# Neural-network predictions (not first-principles results)

We ran ML-HSE on Al2Sr2O5 (Pbca, orthorhombic) and found that its predicted band gap is 5.56 eV.